Values estimated by a neural network for known or invented materials:

Y3Mg3NiPt2 (space group P-62m, No. 189) by ML-r2SCAN => imaginary part of the interband dielectric function at 3 eV 9.7
Co2PdBe (space group I-4m2) by ML-r2SCAN => imaginary part of the interband dielectric function at 3 eV 12.6
Ta4Zn3 (space group P6/mmm, No. 191) by ML-r2SCAN => imaginary part of the interband dielectric function at 3 eV 15.5
CaTa4Zn (space group Pmma, No. 51) by ML-r2SCAN => imaginary part of the interband dielectric function at 3 eV 13.7
SrCaGa6FeIr5 (space group I-42m) by ML-r2SCAN => imaginary part of the interband dielectric function at 3 eV 12.0
Ba4TeI4 (space group C2/m, No. 12) by ML-r2SCAN+rVV10 => imaginary part of the interband dielectric function at 3 eV 0.380
Mg2Tl2SbAu2 (space group P1, No. 1) by ML-r2SCAN => imaginary part of the interband dielectric function at 3 eV 14.1
ScPt2Mg (space group Fm-3m, No. 225) by ML-r2SCAN => imaginary part of the interband dielectric function at 3 eV 5.35